# Estimates from a network trained on simulations for known or invented materials (not simulated directly)

With ML-hybrid DFT (HSE06), we obtain for Se vacancy in SrCu2Se2 (Pnma) (remark: further charges may be stable) a (0/-) level's depth below the conduction band minimum of 0.08 eV.
With ML-hybrid DFT (HSE06), we obtain for substitutional Mg on the Sc site in Sr$_3$Sc$_3$CoAg$_4$Se$_6$S$_5$ (P2$_1$/c) (remark: further charges may be stable) a (0/-) level's depth below the conduction band minimum of 1.01 eV.
With ML-r2SCAN with HSE06 band edges, we obtain for Bi on S's site in AgBiS2 (R-3m) (remark: further charges may be stable) a (0/-) level's depth below the conduction band minimum of 0.76 eV.
Calculations on substitutional F on the O site in CaMnCrSeO$_8$ (Pnma) with ML-hybrid DFT (HSE06) (remark: further charges may be stable) yield a (0/-) level's depth below the conduction band minimum of 1.35 eV.
With ML-hybrid DFT (HSE06), we obtain for substitutional S on the F site in MgAu$_2$F$_8$ (P2$_1$/c) (remark: further charges may be stable) a (0/-) level's depth below the conduction band minimum of 0.60 eV.
With ML-r2SCAN with HSE06 band edges, we obtain for substitutional C on the O site in schafarzikite-type MgSb$_2$O$_4$ (remark: further charges may be stable) a (0/-) level's depth below the conduction band minimum of 1.44 eV.
With ML-r2SCAN+rVV10 with HSE06 band edges, we obtain for substitutional N on the Se site in Zn$_2$BeSe$_3$ (I-4m2) (remark: further charges may be stable) a (0/-) level's depth below the conduction band minimum of 3.06 eV.
With ML-r2SCAN with HSE06 band edges, we obtain for substitutional Cu on the Mg site in MgP$_2$O$_6$ (C2/c) (remark: further charges may be stable) a (0/-) level's depth below the conduction band minimum of 3.03 eV.
Calculations on N on Se's site in CdIn4P4Se (R3m) with ML-r2SCAN+rVV10 with HSE06 band edges (remark: further charges may be stable) yield a (0/-) level's depth below the conduction band minimum of 1.19 eV.
With ML-hybrid DFT (HSE06), we obtain for substitutional Ni on the Ga site in GaN (P6$_3$mc) (remark: further charges may be stable) a (0/-) level's depth below the conduction band minimum of 1.51 eV.
With ML-r2SCAN with HSE06 band edges, we obtain for antisite Sr on the Rb sublattice in Rb$_6$SrCl$_8$ (Fm-3m) (remark: further charges may be stable) a (0/-) level's depth below the conduction band minimum of 0.01 eV.
With ML-r2SCAN+rVV10 with HSE06 band edges, we obtain for substitutional C on the As site in In$_3$GaAs$_4$ (P-43m) (remark: further charges may be stable) a (0/-) level's depth below the conduction band minimum of 0.55 eV.
Calculations on substitutional Ga on the Si site in SiS$_2$ (P2$_1$/c) with ML-r2SCAN+rVV10 with HSE06 band edges (remark: further charges may be stable) yield a (0/-) level's depth below the conduction band minimum of 3.04 eV.
Calculations on substitutional Te on the Sb site in SrMgSbF (P4/nmm) with ML-hybrid DFT (HSE06) (remark: further charges may be stable) yield a (0/-) level's depth below the conduction band minimum of 0.01 eV.
With ML-r2SCAN with HSE06 band edges, we obtain for an O self-interstitial in orthorhombic Lu$_2$W$_3$O$_{12}$ (remark: further charges may be stable) a (0/-) level's depth below the conduction band minimum of 2.81 eV.
Calculations on substitutional N on the O site in C$_8$H$_{12}$Br$_2$O$_4$ (P2$_1$/c) with ML-r2SCAN+rVV10 with HSE06 band edges (remark: further charges may be stable) yield a (0/-) level's depth below the conduction band minimum of 2.86 eV.
Calculations on substitutional Cu on the Mg site in MgSeO$_4$ (Pnma) with ML-hybrid DFT (HSE06) (remark: further charges may be stable) yield a (0/-) level's depth below the conduction band minimum of 1.36 eV.
Calculations on Zr on Y's site in YOF (P4/nmm) with ML-hybrid DFT (HSE06) (remark: further charges may be stable) yield a (0/-) level's depth below the conduction band minimum of 0.84 eV.
Calculations on Cd on Al's site in CdAlPSe (R3m) with ML-hybrid DFT (HSE06) (remark: further charges may be stable) yield a (0/-) level's depth below the conduction band minimum of 2.17 eV.
Calculations on substitutional Br on the Te site in LiAlTe$_2$ (I-42d) with ML-r2SCAN+rVV10 with HSE06 band edges (remark: further charges may be stable) yield a (0/-) level's depth below the conduction band minimum of 0.74 eV.
With ML-DD-RSH-CAM, we obtain for substitutional Pd on the Zn site in CsZnF$_3$ (P6$_3$/mmc) (remark: further charges may be stable) a (0/-) level's depth below the conduction band minimum of 2.26 eV.
With ML-hybrid DFT (HSE06), we obtain for substitutional Co on the Al site in Al$_4$SiO$_8$ (C2/m) (remark: further charges may be stable) a (0/-) level's depth below the conduction band minimum of 3.63 eV.
With ML-r2SCAN with HSE06 band edges, we obtain for V on Ta's site in HoTaO4 (C2/c) (remark: further charges may be stable; 4f levels left out) a (0/-) level's depth below the conduction band minimum of 2.60 eV.
Calculations on O vacancy in SrGa2O(BO3)2 (R32) with ML-r2SCAN with HSE06 band edges (remark: further charges may be stable) yield a (0/-) level's depth below the conduction band minimum of 0.29 eV.